Al₂O₃/LaGa interface by ML-r2SCAN (remark: a learned potential made the glass) -> unrelaxed work of separation 2.6 J/m²
triclinic Ti₂CoAg₂MoO₉ (P1̄, No. 2) by ML-HSE06+D3 -> estimated band gap 2.3 eV
hexagonal Rh₈GaCu₂ (P6₃/mmc, No. 194) by ML-r2SCAN -> plasma frequency 3.7 eV
Sc3Hf2Si3 (P63/mcm), (10-12) surface by ML-r2SCAN -> surface energy 1.7 J/m²
Ti(0001) on top of Sn-terminated 211 MAX-type Ti₂SnC(0001) by ML-r²SCAN+rVV10 (remark: this method failed a lab check) -> work of separation 3.6 J/m²
rhombohedral Ce₃ScNCl₄ (R3̄m, No. 166) by ML-r²SCAN+D4 -> bulk modulus 34 GPa
amorphous 65.8TiO₂-25.5Ga₂O₃-8.7Sc₂O₃ (mol%) by ML-HSE06 (remark: a learned potential made the glass) -> estimated gap with tail states 4.2 eV
solid solution of iodine in tungsten at a temperature of 650 K by ML-r2SCAN -> free energy of segregation to grain boundaries -2.4 eV
Pa-3 RuSe2(100) on Pca21 ZrO2(210) by ML-r²SCAN+rVV10 with HSE06 band edges -> valence offset (film less substrate) 1.9 eV
Fm-3m TiN(100) on Pnma CaTiO3(010) by ML-r²SCAN+rVV10 (remark: this method failed a lab check) -> work of separation 2.3 J/m²
tetragonal YPd₅P (P4/mmm, No. 123) by ML-r2SCAN -> resistivity at 300 K 17 μΩ cm
K4Na2SbAs (P-6m2) by ML-r²SCAN+rVV10 -> formation energy -0.5 eV per atom